Predictions of a model fitted to DFT (not calculations):

Calculations on Bi and Sr on each other's sites in SrBiTe2F (space group P4/nmm) (charge: 0) with ML-r2SCAN+rVV10 yield an antisite pair formation energy (nearby sites) of 1.24 eV.

With ML-r²SCAN, we obtain for a pair of Ni_Mo and Mo_Ni antisite defects in Mo2 Ni1 (space group I4/mcm) (charge: 0) an antisite pair formation energy (nearby sites) of 1.74 eV.

Calculations on a pair of Ag_Mn and Mn_Ag antisite defects in Ag2 Mn7 Th3 (space group R-3m) (charge: 0) with ML-r²SCAN yield an antisite pair formation energy (nearby sites) of -0.08 eV.

Calculations on a pair of Mg_Sr and Sr_Mg antisite defects in Mg5 O13 Sr5 (space group P4/m) (charge: 0) with ML-r2SCAN+U yield an antisite pair formation energy (nearby sites) of 2.31 eV.